Estimates, from a fitted model

# ML-estimated elastic constant C44 [gigapascals]; ML-estimated heat of formation [eV atom⁻¹]; ML-estimated volume per atom [Å³]
Nb₀.₂Mo₀.₈ 100 -0.07 15.94
Cu2S3O11 28 -1.33 12.14
SnIF 7.1 -1.39 27.1
Rb₂.₉Au₀.₁As 5.2 -0.44 41.1
Hf0.94Y0.06O1.909 (Fm-3m) 73 -3.88 11.34
ZrSeO₃ 40 -2.37 14.94
tetragonal Cs₈F₅O (I4₁/a) 6.1 -2.31 31.2
Pb0.98Ge0.02 15 -0.02 30.4
Al3FeCl11 5.7 -1.67 26.0
MnCd₃I₈ 7.2 -0.71 35.8
Pr₂Mg 23 -0.11 31.5
SrNaF3 (Pm-3m) 25 -3.69 15.10
Zn₀.₀₅Mn₂.₃₈Fe₀.₄₇Ca₀.₁₂Al₁.₉₈Si₃O₁₂ 100 -2.93 9.83
SrLiF3 50 -3.83 11.68
LaMo3 48 0.12 19.29
MgFeBF7 28 -3.12 11.96
K0.2Cs0.8Cl 6.6 -2.29 35.8
MgPbO₃ 65 -1.82 12.03
Ba₀.₇Pd₀.₃ 6.4 -0.40 41.5
cubic CuNiO₂ (Fm-3m) 72 -1.05 9.72
K3RbCr2O8 (P-3m1) 12 -2.08 17.32
MnBr 12 -0.84 24.3
cubic Ge₀.₀₄Al₀.₇₆Co₆.₃₂V₀.₈₈ (Pm-3m) 150 -0.14 11.36
MoRh₂S₆ 61 -0.62 16.37